crystal & symmetry & case & theory & remark & result \\
\hline
Fe$_{3}$HfP$_{2}$C$_{2}$ & P3m1, trigonal & (0001) slab & ML-r2SCAN & - & surface energy 1.95 J/m2 \\
single-layer GaSe/TiC(100) interface & - & - & ML-r²SCAN+rVV10 with HSE06 band edges & this method failed a lab check & electron barrier 1.04 eV \\
AlAg$_{2}$Ti & P4/mmm, tetragonal & (001) slab & ML-r2SCAN & - & work function 4.03 eV \\
junction between Sr$_{0.5}$Pb$_{0.5}$HfO$_{3}$ and KTaO$_{3}$, strained to PbSnO$_{3}$ (001) & - & - & an ML model of a dielectric-dependent hybrid + SOC & this method failed a lab check & hole barrier from the first layer into the second 0.77 eV \\
BaF$_{2}$ & Pnma, orthorhombic & substitutional Sr impurity at the Ba site & ML-r²SCAN with HSE06 band edges & further charges may be stable & transition level above valence band (+1/0) 2.01 eV \\
amorphous Ni82B14Al4 oxynitride with 49% N & - & - & ML-r²SCAN+rVV10 & a learned potential made the glass & formation energy -0.69 eV/atom \\
cubic SrTiO$_{3}$(100) on top of cubic CuI(110) & - & - & ML-r²SCAN+rVV10 with HSE06 band edges & - & valence offset (film less substrate) -1.97 eV \\
tetragonal YSi$_{2}$(103)/tetragonal Cu$_{2}$ZnSnS$_{4}$(100) interface & - & - & ML-r²SCAN+rVV10 with HSE06 band edges & this method failed a lab check & electron barrier 0.47 eV \\
BaSrScAlSnO3 & P4/nmm & (103) surface & ML-r2SCAN & - & surface energy 0.76 J/m2 \\
Co$_{3}$Pb/a-ZrO$_{2}$ stack, interfacial oxygen 7 nm⁻² & - & - & ML-r2SCAN & a learned potential made the glass; this method failed a lab check & effective work function 4.95 eV \\
ScBe$_{2}$AsN$_{4}$ & I$\bar{4}$2m, tetragonal & (102) slab & ML-r2SCAN & - & surface energy 1.71 J/m2 \\
Y$_{2}$SiSe & Cmcm, orthorhombic & - & ML-HSE06 & - & estimated band gap 0.00 eV \\
Sc$_{24.4}$Y$_{8.1}$Si$_{6.2}$O$_{61.2}$ glass & - & - & ML-r²SCAN+rVV10 & a learned potential made the glass & density 3.97 g/cm³ \\
junction between Al$_{0.375}$Ga$_{0.625}$Sb and In$_{0.875}$Ga$_{0.125}$As$_{0.75}$Sb$_{0.25}$, strained to GaSb (001) & - & - & ML-HSE06 + SOC & this method failed a lab check & electron barrier from the first layer into the second -1.16 eV \\
YNaCs$_{2}$H$_{6}$ & P$\bar{3}$m1, trigonal & - & ML-r2SCAN & - & formation energy -0.40 eV/atom \\
Zn$_{3}$Cu$_{12}$Ge & P4/mmm, tetragonal & (100) slab & ML-r2SCAN & - & work function 4.56 eV \\